Estimates, from a fitted model

Columns: ML-estimated bandgap [eV]; ML-estimated thermal conductivity [W/(cm K)]
BaGdAuTe3 [Cmcm]: 1.29, 0.0077
SbMnO5As [P-1, no. 2]: 3.00, 0.0216
HgZnGeSe4 [Ama2, no. 40]: 1.67, 0.0094
titanium zirconium sulfide (Ti0.4Zr0.6S2): 1.12, 0.0441
Al0.45Ga0.55As [F-43m]: 1.98, 0.164
Fe2H22S2.25Te0.75O23: 3.12, 0.0164
HfMn3Fe3W3O20: 1.76, 0.0324
Cs0.8Rb1.2Zn3Se4: 2.97, 0.0076
cesium barium magnesium arsenide (Cs3Ba6Mg3As7): 1.00, 0.0074
ytterbium magnesium cadmium sulfide (Yb2Mg0.2Cd0.8S4): 2.47, 0.0219
In0.995O0.995B0.008La0.002: 1.81, 0.091
SrHg0.9Cd0.1SnS4 [Ama2, no. 40]: 2.67, 0.0067
europium iridium oxide (Eu3IrO7): 1.13, 0.0334
Al5Sb3Se0.9Te2.1: 1.65, 0.0364
titanium thallium chloride (TiTl2Cl6): 2.31, 0.0055
lithium zinc cadmium phosphide (LiZn0.99Cd0.01P): 2.08, 0.069
B4N3BrO4 [P4/nmm]: 4.11, 0.072
lithium bismuth selenide (LiBiSe2): 0.21, 0.0081
anti-bixbyite cadmium nitride: 0.46, 0.068
SnAsSe3: 1.32, 0.0115
Rb2BaW2O8: 4.91, 0.0123
gadolinium gold oxide (GdAuO3) [Pbcm, no. 57]: 2.63, 0.0369
thallium neodymium sulfide (TlNdS2): 2.06, 0.0123
CaTa1.96Nb0.04O6 [P42/mnm]: 4.12, 0.0367